1. β-Ga0.75Al1.25O3/β-Ga1.25Al0.75O3 interface, (010) orientation, at the in-plane lattice constant of β-Al0.75In0.25GaO3: an ML model of a dielectric-dependent hybrid + spin-orbit coupling (remark: this method failed a lab check) electron barrier from the first layer into the second -0.52 eV
2. Sr0.5Ca0.5Hf0.75Sn0.25O3/LaScO3 on SrTiO3(001): an ML model of a dielectric-dependent hybrid + spin-orbit coupling (remark: this method failed a lab check) electron barrier from the first layer into the second 0.11 eV
3. β-Ga0.75Al1.25O3/β-Ga1.75In0.25O3 interface, (−201) orientation, at the in-plane lattice constant of β-Ga2O3: an ML model of a dielectric-dependent hybrid + spin-orbit coupling (remark: this method failed a lab check) electron barrier from the first layer into the second -1.08 eV
4. β-Al0.75In0.5Ga0.75O3/β-Ga0.75Al1.25O3 interface, (010) orientation, at the in-plane lattice constant of β-AlIn0.5Ga0.5O3: an ML model of a dielectric-dependent hybrid + spin-orbit coupling (remark: this method failed a lab check) electron barrier from the first layer into the second 1.22 eV
5. lead titanate/barium stannate interface, (001) orientation, at the in-plane lattice constant of PbHfO3: an ML model of a dielectric-dependent hybrid + spin-orbit coupling (remark: this method failed a lab check) electron barrier from the first layer into the second -0.69 eV
6. SrHfO3/Sr0.5Pb0.5HfO3 on BaHf0.75Ti0.25O3(001): an ML model of a dielectric-dependent hybrid + spin-orbit coupling (remark: this method failed a lab check) electron barrier from the first layer into the second -0.87 eV
7. BiAl0.5Lu0.5O3/LaAl0.5Y0.5O3 on LaInO3(001): an ML model of a dielectric-dependent hybrid + spin-orbit coupling (remark: this method failed a lab check) electron barrier from the first layer into the second 2.70 eV
8. β-Al1.5Ga0.5O3/β-AlGaO3 on β-Al0.5Ga1.5O3(010): an ML model of a dielectric-dependent hybrid + spin-orbit coupling (remark: this method failed a lab check) electron barrier from the first layer into the second -0.40 eV
9. potassium tantalate/KSb0.5Ta0.5O3 interface, (001) orientation, at the in-plane lattice constant of La0.5Y0.5ScO3: an ML model of a dielectric-dependent hybrid + spin-orbit coupling (remark: this method failed a lab check) electron barrier from the first layer into the second 0.83 eV
10. β-AlInO3/β-Ga1.5Al0.5O3 interface, (010) orientation, at the in-plane lattice constant of β-Al1.5In0.25Ga0.25O3: an ML model of a dielectric-dependent hybrid + spin-orbit coupling (remark: this method failed a lab check) electron barrier from the first layer into the second 0.53 eV
11. β-Al0.75Ga1.25O3/β-Al1.25In0.25Ga0.5O3 on β-AlIn0.5Ga0.5O3(001): an ML model of a dielectric-dependent hybrid + spin-orbit coupling (remark: this method failed a lab check) electron barrier from the first layer into the second 0.05 eV
12. sodium antimonate/Pb0.5Ca0.5ZrO3 interface, (001) orientation, at the in-plane lattice constant of LaAl0.25Sc0.75O3: an ML model of a dielectric-dependent hybrid + spin-orbit coupling (remark: this method failed a lab check) electron barrier from the first layer into the second 2.97 eV
13. strontium germanate/BaSn0.5Zr0.5O3 interface, (001) orientation, at the in-plane lattice constant of LaScO3: an ML model of a dielectric-dependent hybrid + spin-orbit coupling (remark: this method failed a lab check) electron barrier from the first layer into the second 3.94 eV
14. β-In0.25Al0.75GaO3/β-Al0.5In0.25Ga1.25O3 interface, (001) orientation, at the in-plane lattice constant of β-Al1.25In0.25Ga0.5O3: an ML model of a dielectric-dependent hybrid + spin-orbit coupling (remark: this method failed a lab check) electron barrier from the first layer into the second -0.25 eV
15. AgTa0.25Nb0.75O3/YGa0.25Lu0.75O3 on SrTiO3(001): an ML model of a dielectric-dependent hybrid + spin-orbit coupling (remark: this method failed a lab check) electron barrier from the first layer into the second 3.34 eV
16. calcium zirconate/potassium tantalate interface, (001) orientation, at the in-plane lattice constant of SrTiO3: an ML model of a dielectric-dependent hybrid + spin-orbit coupling (remark: this method failed a lab check) electron barrier from the first layer into the second -2.28 eV
17. LaSc0.25Ga0.75O3/BaSn0.5Zr0.5O3 interface, (001) orientation, at the in-plane lattice constant of KNbO3: an ML model of a dielectric-dependent hybrid + spin-orbit coupling (remark: this method failed a lab check) electron barrier from the first layer into the second 0.01 eV
18. calcium hafnate/Sr0.5Pb0.5Sn0.75Ge0.25O3 interface, (001) orientation, at the in-plane lattice constant of K0.5Na0.5NbO3: an ML model of a dielectric-dependent hybrid + spin-orbit coupling (remark: this method failed a lab check) electron barrier from the first layer into the second -2.86 eV
19. potassium niobate/Y0.5La0.5ScO3 interface, (001) orientation, at the in-plane lattice constant of LaScO3: an ML model of a dielectric-dependent hybrid + spin-orbit coupling (remark: this method failed a lab check) electron barrier from the first layer into the second 3.17 eV
20. β-Al0.5In0.5GaO3/β-In0.5Ga1.5O3 on β-Al0.25Ga1.75O3(−201): an ML model of a dielectric-dependent hybrid + spin-orbit coupling (remark: this method failed a lab check) electron barrier from the first layer into the second -0.27 eV
21. β-AlGaO3/β-Ga1.25Al0.75O3 interface, (001) orientation, at the in-plane lattice constant of β-Al0.25In0.5Ga1.25O3: an ML model of a dielectric-dependent hybrid + spin-orbit coupling (remark: this method failed a lab check) electron barrier from the first layer into the second -0.26 eV
22. LaScO3/YLuO3 on PbSnO3(001): an ML model of a dielectric-dependent hybrid + spin-orbit coupling (remark: this method failed a lab check) electron barrier from the first layer into the second 0.53 eV
23. LaAlO3/SrZrO3 on KTaO3(001): an ML model of a dielectric-dependent hybrid + spin-orbit coupling (remark: this method failed a lab check) electron barrier from the first layer into the second 0.19 eV
24. barium zirconate/potassium niobate interface, (001) orientation, at the in-plane lattice constant of BiScO3: an ML model of a dielectric-dependent hybrid + spin-orbit coupling (remark: this method failed a lab check) electron barrier from the first layer into the second -1.98 eV
25. β-Al0.75In0.25GaO3/β-AlGaO3 on β-Al0.25Ga1.75O3(001): an ML model of a dielectric-dependent hybrid + spin-orbit coupling (remark: this method failed a lab check) electron barrier from the first layer into the second 0.49 eV
26. β-Ga1.5In0.5O3/β-Ga1.5Al0.5O3 interface, (−201) orientation, at the in-plane lattice constant of β-Al1.25In0.5Ga0.25O3: an ML model of a dielectric-dependent hybrid + spin-orbit coupling (remark: this method failed a lab check) electron barrier from the first layer into the second 0.44 eV
27. lanthanum lutetium oxide/lanthanum scandate interface, (001) orientation, at the in-plane lattice constant of LaScO3: an ML model of a dielectric-dependent hybrid + spin-orbit coupling (remark: this method failed a lab check) electron barrier from the first layer into the second -0.81 eV
28. potassium niobate/barium stannate interface, (001) orientation, at the in-plane lattice constant of PbHfO3: an ML model of a dielectric-dependent hybrid + spin-orbit coupling (remark: this method failed a lab check) electron barrier from the first layer into the second -0.21 eV
29. PbSn0.75Zr0.25O3/strontium hafnate interface, (001) orientation, at the in-plane lattice constant of BaSnO3: an ML model of a dielectric-dependent hybrid + spin-orbit coupling (remark: this method failed a lab check) electron barrier from the first layer into the second 1.98 eV
30. β-Al0.25In0.25Ga1.5O3/β-Ga1.25Al0.75O3 interface, (−201) orientation, at the in-plane lattice constant of β-Al0.75Ga1.25O3: an ML model of a dielectric-dependent hybrid + spin-orbit coupling (remark: this method failed a lab check) electron barrier from the first layer into the second 0.54 eV
31. lanthanum indate/lanthanum aluminate interface, (001) orientation, at the in-plane lattice constant of SrTiO3: an ML model of a dielectric-dependent hybrid + spin-orbit coupling (remark: this method failed a lab check) electron barrier from the first layer into the second 0.24 eV
32. PbTi0.25Hf0.75O3/strontium hafnate interface, (001) orientation, at the in-plane lattice constant of GdScO3: an ML model of a dielectric-dependent hybrid + spin-orbit coupling (remark: this method failed a lab check) electron barrier from the first layer into the second 1.88 eV